{"formula": "Sn3Ti2Li", "sg": "Cmmm", "xc": "ML-r²SCAN", "plasma frequency ωp [eV]": 2.92}
{"formula": "Ga5Sr6", "sg": "Immm", "xc": "ML-r²SCAN", "plasma frequency ωp [eV]": 2.43}